Sr4Zn3Fe2 (P2/m) by ML-r2SCAN meta-GGA → cohesive energy 2.32 eV per atom
GeIr7Pd (P31m, No. 157) by ML-r2SCAN meta-GGA → cohesive energy 6.48 eV per atom
Li3NpRh2Te6 (C2/m) by ML-r2SCAN meta-GGA → cohesive energy 3.65 eV per atom
LaEr7Ag8Te12Se4 (C2, No. 5) by ML-r2SCAN meta-GGA → cohesive energy 4.13 eV per atom
Sr2MgCoSn (P4/mmm, No. 123) by ML-r2SCAN meta-GGA → cohesive energy 2.85 eV per atom
Sr3Mn4Al (P4/mmm, No. 123) by ML-r2SCAN meta-GGA → cohesive energy 2.70 eV per atom
Rh6IrPd5 (Immm, No. 71) by ML-r2SCAN meta-GGA → cohesive energy 4.94 eV per atom
Tm3Pa2Pt8Au12 (P321, No. 150) by ML-r2SCAN meta-GGA → cohesive energy 5.15 eV per atom
NaTi2O3 (P63/mcm) by ML-r2SCAN meta-GGA → cohesive energy 5.85 eV per atom
BaSr2CaAl2Zn3 (Cmcm) by ML-r2SCAN meta-GGA → cohesive energy 2.34 eV per atom
RbTl2InCl6 (Fm-3m, No. 225) by ML-r2SCAN+rVV10 → cohesive energy 3.13 eV per atom
Cs2AgTaS4 (Fddd, No. 70) by ML-r2SCAN+rVV10 → cohesive energy 4.41 eV per atom
P12H10N2O (Pc, No. 7) by ML-r2SCAN+rVV10 → cohesive energy 3.47 eV per atom
Li2Cu2USe4 (C2/m, No. 12) by ML-r2SCAN meta-GGA → cohesive energy 4.02 eV per atom
Sc4ZrPt (P4/mmm, No. 123) by ML-r2SCAN meta-GGA → cohesive energy 5.00 eV per atom
U5Ti4TaC10 (P4/n, No. 85) by ML-r2SCAN meta-GGA → cohesive energy 7.15 eV per atom
Ti2GaO (P21/m, No. 11) by ML-r2SCAN meta-GGA → cohesive energy 5.37 eV per atom
VN4Cu (Pmmm, No. 47) by ML-r2SCAN meta-GGA → cohesive energy 4.68 eV per atom
Zr4SnW2 (R-3m, No. 166) by ML-r2SCAN meta-GGA → cohesive energy 6.15 eV per atom
LiInZrSe3 (Cmcm, No. 63) by ML-r2SCAN+rVV10 → cohesive energy 4.26 eV per atom
BaAl2O4 (barium aluminate) (R-3c, No. 167) by ML-r2SCAN+rVV10 → cohesive energy 6.35 eV per atom
Sc2Ir5Ag (Pbam) by ML-r2SCAN meta-GGA → cohesive energy 6.38 eV per atom
BaRaCaMoO6 (F-43m) by ML-r2SCAN+rVV10 → cohesive energy 5.91 eV per atom
ScTe3P3 (P63/mmc) by ML-r2SCAN meta-GGA → cohesive energy 3.35 eV per atom
Ge4PdGa3 (Pmm2, No. 25) by ML-r2SCAN meta-GGA → cohesive energy 3.60 eV per atom
Na2CaMn5Ni5Ge5 (C2, No. 5) by ML-r2SCAN meta-GGA → cohesive energy 3.77 eV per atom
AgInZrSe4 (Imma, No. 74) by ML-r2SCAN+rVV10 → cohesive energy 4.13 eV per atom
KNaV2O6 (R3c, No. 161) by ML-r2SCAN meta-GGA → cohesive energy 5.28 eV per atom
YAu2GaSn2 (P-3m1, No. 164) by ML-r2SCAN meta-GGA → cohesive energy 3.81 eV per atom
Fe2Co3Be (P63/mmc, No. 194) by ML-r2SCAN meta-GGA → cohesive energy 4.63 eV per atom
Ag2Au8Zn (C2/m, No. 12) by ML-r2SCAN meta-GGA → cohesive energy 3.24 eV per atom
Hf2VC2Bi (P63mc, No. 186) by ML-r2SCAN meta-GGA → cohesive energy 6.48 eV per atom